Machine-learning estimates, not calculations

estimated r²SCAN+rVV10 run on Fm-3m TiN(100) on I41/amd CaCrO4(101) (remark: this method failed a lab check: work of separation) finished: work of separation = 1.59 J/m²
estimated r²SCAN+rVV10 run on PdSi (011) on Ba₂ZnN₂ (110) (remark: this method failed a lab check: work of separation) finished: work of separation = 2.05 J/m²
estimated r²SCAN+rVV10 run on P63/m Si3N4(10-10) on P63/mmc SrAgP(0001) finished: work of separation = 1.85 J/m²
estimated r²SCAN+rVV10 run on Cu₂GeTe₃ (010) on Y₄C₅ (110) finished: work of separation = 1.34 J/m²
estimated r²SCAN+rVV10 run on Cu₃Al (021) on KH (100) (remark: this method failed a lab check: work of separation) finished: work of separation = 1.08 J/m²
estimated r²SCAN+rVV10 run on TmMg (110) on SiC (110) (F4̄3m) (remark: this method failed a lab check: work of separation) finished: work of separation = 3.45 J/m²
estimated r²SCAN+rVV10 run on ZrB₁₂ (111) on KF (100) (remark: this method failed a lab check: work of separation) finished: work of separation = 0.37 J/m²
estimated r²SCAN+rVV10 run on Im-3m Mo(100) on Fm-3m NbC(100) finished: work of separation = 5.58 J/m²
estimated r²SCAN+rVV10 run on NdScO₃ (001) on ZnSe (110) finished: work of separation = 1.19 J/m²
estimated r²SCAN+rVV10 run on NbGa₃ (101) on Sc₃InN (110) finished: work of separation = 2.68 J/m²
estimated r²SCAN+rVV10 run on CoSn (0001) on Ni₃P (110) finished: work of separation = 3.09 J/m²
estimated r²SCAN+rVV10 run on BaMoO₃ (110) on MgPd (110) finished: work of separation = 1.39 J/m²
estimated r²SCAN+rVV10 run on Tm (0001) on Ni₃N (101̄1) finished: work of separation = 4.45 J/m²
estimated r²SCAN+rVV10 run on Ti₅Si₃ (101̄1) on Hf (101̄1) finished: work of separation = 3.78 J/m²
estimated r²SCAN+rVV10 run on Cmcm Pd3Te2(110) on Cmce Ga(111) finished: work of separation = 2.02 J/m²
estimated r²SCAN+rVV10 run on Ba₅Ta₄O₁₅ (0001) on hexagonal MoS₂ (0001) finished: work of separation = 0.39 J/m²
estimated r²SCAN+rVV10 run on Fm-3m Mg2Ge(110) on F-43m GaP(110) finished: work of separation = 1.09 J/m²
estimated r²SCAN+rVV10 run on Ti₈C₅ (0001) on MgAu (111) finished: work of separation = 3.19 J/m²
estimated r²SCAN+rVV10 run on P63/mmc WB2(0001) on I41/amd Sn(101) finished: work of separation = 3.16 J/m²
estimated r²SCAN+rVV10 run on P63/mmc AuSn(10-10) on Fm-3m YSe(100) finished: work of separation = 1.05 J/m²
estimated r²SCAN+rVV10 run on SrPd₅ (101̄0) on RbHoO₂ (101̄1) (remark: this method failed a lab check: work of separation) finished: work of separation = 1.02 J/m²
estimated r²SCAN+rVV10 run on VB (010) on Fe₄N (100) finished: work of separation = 5.72 J/m²
estimated r²SCAN+rVV10 run on La₂Hf₂O₇ (110) on CdF₂ (110) finished: work of separation = 1.27 J/m²
estimated r²SCAN+rVV10 run on Zn (0001) on WB (001) finished: work of separation = 2.39 J/m²